{"compound": "(ZnO)0.5(HfO2)0.413(In2O3)0.087 glass", "method": "ML-r2SCAN with HSE06's shift", "remark": "a learned potential made the glass; this method failed a lab check", "estimated Tauc gap [eV]": 3.55}
{"compound": "(Ta2O5)0.646(HfO2)0.23(Y2O3)0.124 glass", "method": "ML-r2SCAN with HSE06's shift", "remark": "a learned potential made the glass; this method failed a lab check", "estimated Tauc gap [eV]": 4.76}